Machine-learning estimates, not calculations

At the surrogate r²SCAN+rVV10 level, the cubic Fe₄N(100)/orthorhombic ZnAs(100) interface (remark: this method failed a lab check: work of separation) shows a W_sep of 2.71 J/m².
At the surrogate r²SCAN+rVV10 level, P-3m1 Ta2C(10-10) on I41/amd Mg2NF(101) (remark: this method failed a lab check: work of separation) shows a W_sep of 1.78 J/m².
At the surrogate r²SCAN+rVV10 level, the cubic Ni₃Ge(111)/orthorhombic NiSi(001) interface shows a W_sep of 3.34 J/m².
At the surrogate r²SCAN+rVV10 level, the tetragonal SnO(001)/rhombohedral YI₃(0001) interface shows a W_sep of 0.2 J/m².
At the surrogate r²SCAN+rVV10 level, the orthorhombic CuTe(001)/orthorhombic NiSb₂(010) interface shows a W_sep of 0.36 J/m².
At the surrogate r²SCAN+rVV10 level, Fm-3m ScSe(100) on P6/mmm HfB2(11-20) shows a W_sep of 2.37 J/m².
According to surrogate r²SCAN+rVV10, P63/mmc Dy(10-11) on Fm-3m ZrO2(111) (remark: this method failed a lab check: work of separation) has a W_sep of 2.02 J/m².
At the surrogate r²SCAN+rVV10 level, P-62m CaP(10-10) on I-42d CuGaS2(101) shows a W_sep of 1.1 J/m².
At the surrogate r²SCAN+rVV10 level, the orthorhombic Pd₃Te₂(110)/orthorhombic Cu₃Al(001) interface shows a W_sep of 2.36 J/m².
At the surrogate r²SCAN+rVV10 level, the hexagonal Mg(101̄0)/tetragonal Cu₂CdSnTe₄(101) interface (remark: this method failed a lab check: work of separation) shows a W_sep of 1.17 J/m².
At the surrogate r²SCAN+rVV10 level, the rhombohedral Sb(0001)/tetragonal MgH₂(100) interface (remark: this method failed a lab check: work of separation) shows a W_sep of 0.2 J/m².
At the surrogate r²SCAN+rVV10 level, the cubic Ag(111)/tetragonal MnGa(001) interface shows a W_sep of 2.49 J/m².
At the surrogate r²SCAN+rVV10 level, the orthorhombic GdGaO₃(001)/orthorhombic Sr₂Nb₂O₇(010) interface shows a W_sep of 1.6 J/m².
At the surrogate r²SCAN+rVV10 level, the cubic Nb₃Al₂C(100)/hexagonal TaB₂(101̄2) interface shows a W_sep of 4.03 J/m².
According to surrogate r²SCAN+rVV10, the tetragonal CuAlTe₂(001)/orthorhombic Ba₂PdF₆(100) interface has a W_sep of 1.08 J/m².
At the surrogate r²SCAN+rVV10 level, the hexagonal Hf₃Al₃C₅(0001)/orthorhombic LaRh(001) interface shows a W_sep of 2.77 J/m².
According to surrogate r²SCAN+rVV10, the rhombohedral Ni₃Se₂(101̄1)/trigonal CaMg₂N₂(0001) interface (remark: this method failed a lab check: work of separation) has a W_sep of 1.03 J/m².
According to surrogate r²SCAN+rVV10, the cubic LaPb₃(111)/cubic VH₂(111) interface has a W_sep of 1.29 J/m².
At the surrogate r²SCAN+rVV10 level, the hexagonal Tc(101̄1)/orthorhombic NiSi(111) interface shows a W_sep of 4.99 J/m².
According to surrogate r²SCAN+rVV10, the cubic LaMg₃(110)/orthorhombic Cu₂GeTe₃(010) interface has a W_sep of 1.55 J/m².
At the surrogate r²SCAN+rVV10 level, the cubic ScPt(110)/hexagonal WSe₂(0001) interface (remark: this method failed a lab check: work of separation) shows a W_sep of 0.76 J/m².
According to surrogate r²SCAN+rVV10, Fm-3m CaO(100) on P3221 CaIr2P2(10-10) has a W_sep of 1.14 J/m².
According to surrogate r²SCAN+rVV10, the monoclinic MoTe₂(001)/hexagonal Ba₄Ta₂O₉(0001) interface (remark: this method failed a lab check: work of separation) has a W_sep of 0.37 J/m².
According to surrogate r²SCAN+rVV10, the cubic Co₂MnSn(111)/hexagonal Tc(0001) interface has a W_sep of 4.7 J/m².